Predictions of a model fitted to DFT for known or invented materials (not calculations):

We ran ML-r2SCAN on the orthorhombic Y6Al3FeCo9(001) surface (No. 63) and found that its electron work function is 3.35 eV.
We ran ML-r2SCAN on rhombohedral K2Be6Zn3In2Te3S10 (No. 146) (remark: without LO-TO splitting) and found that its top zone-centre optical mode is 597 cm^-1.
When a neutral missing O atom in orthorhombic Li4Ge2Si3O10 (No. 33) (in the oxygen-rich limit) is calculated with ML-r2SCAN+U, the formation energy is 5.35 eV.
When P-4m2 AlInAs2(100) [zincblende (110)] on Pm-3m BaSnO3(100), fit 2 is calculated with ML-r2SCAN+rVV10 with HSE06 band edges, the ΔEv (film relative to the substrate) is 2.58 eV.
We ran ML-r2SCAN+U on triclinic FeAl2(PO4)3 (No. 1) (remark: without LO-TO splitting) and found that its top zone-centre optical mode is 1233 cm^-1.
We ran ML-r2SCAN on tetragonal Mg3HfZr12 (No. 123) and found that its Drude plasma energy ħΩ_p is 2.63 eV.
When WGe2 on β-Ga2O3(100) is calculated with ML-r2SCAN with HSE06 band edges (remark: this method failed a lab check), the Schottky barrier to the conduction band is 0.93 eV.
We ran ML-r2SCAN+rVV10 on the orthorhombic CsLi3Y2S5(010) surface (No. 63) and found that its surface formation energy is 0.42 J/m².